Rough figures, taken from calculations and perturbed at random.

Entry for monolayer WSSe (Se side down) on IrTe2: approximate r2SCAN+rVV10 unrelaxed work of separation = 0.5 J/m².
What does approximate r²SCAN give for the unrelaxed work of separation of Zr3Pt on amorphous ZrO2 (remark: a learned potential made the glass)? 4.37 J/m².
The unrelaxed work of separation that approximate r²SCAN assigns to a crystalline Hf3TaN4 gate electrode on a-Al2O3, interfacial oxygen 7 nm⁻² (remark: a learned potential made the glass) is about 3.90 J/m².
With exchange and correlation described by approximate r2SCAN+rVV10, the unrelaxed work of separation for monolayer SnO on Pt(111) is about 2.4 J/m².
For monolayer bismuth selenide/yttrium(0001) (remark: the sheet didn't stay whole), the unrelaxed work of separation at the approximate r2SCAN+rVV10 level of theory is about 5.46 J/m².
